| crystal | space group | system | functional | result |
|---|---|---|---|---|
| CuSc6C4 | Cmcm | - | ML-DFT (r2SCAN) | optical absorption per unit volume of a small spherical particle in water between 400 and 700 nm 17.4 μm²/μm³ |
| Si2S2H7 | P-1 | neutral Si vacancy | ML-DFT (r2SCAN) | change in net spin moment caused by a single vacancy 0.010 μ_B |